Estimated by a model fitted to DFT

Crystal; Symmetry; System; Theory; Remark; Result
cubic silicon (Si); Fd-3m, #227; Ga diffusing interstitially, diamond-cubic, neutral charge state; estimated DFT-r2SCAN; -; migration barrier 1.16 eV
4H-silicon carbide; P6_3mc, #186; complex of a missing C atom and In on the C site; ML-estimated DFT-HSE06; shallow levels aren't counted; transition level above valence band (+2/+1) 0.82 eV
HfO2; Pca21; As on O's site next to Ta on Hf's site; ML-predicted DFT-HSE06; shallow levels aren't counted; transition level above valence band (-1/-2) 5.1 eV
monoclinic zirconia; -; complex of Sc on the Zr site and B on the Zr site; ML-DFT-HSE06; shallow levels aren't counted; transition level above valence band (+1/0) 0.75 eV
hexagonal lanthanum oxide; -; complex of the Mn interstitial and S on the O site; surrogate DFT-HSE06; -; binding energy (positive if they attract) (between neutral defects) 0.39 eV
monoclinic gallium oxide; -; complex of W on the Ga site and N on the O site; ML-DFT-HSE06; -; binding energy (positive if they attract) (N_O(0) + W_Ga(+1) → N_O–W_Ga(+1)) 1.28 eV
wurtzite zinc oxide; -; complex of Sr on the Zn site and S on the O site; surrogate DFT-HSE06; -; binding energy (positive if they attract) (Fermi level at mid-gap) -0.29 eV
wurtzite aluminum nitride; -; complex of Zn on the Al site and As on the N site; surrogate DFT-HSE06; shallow levels aren't counted; transition level above valence band (0/-1) 2.29 eV